Estimates, from a fitted model

For each compound: ML-estimated Debye characteristic temperature [kelvin]; ML-estimated volume per atom [Å³]; ML-estimated formation enthalpy [eV/atom]
Ag₀.₀₁Mg₀.₉₉Pd₁.₂₅Sb (silver magnesium palladium antimonide): 270 19.26 -0.67
PdRu intermetallic: 410 14.10 0.07
BaSb₄ (barium antimonide): 170 33.8 -0.52
Yb₃Ir intermetallic: 140 27.4 -0.51
KNaO (potassium sodium oxide): 370 17.13 -1.4
Ce2Au3Si5: 280 19.14 -0.61
BaPSe: 220 29.6 -1.5
Ni₀.₅₈Sn₀.₃₀₆Ge₀.₀₅₄Te₂: 190 25.8 -0.22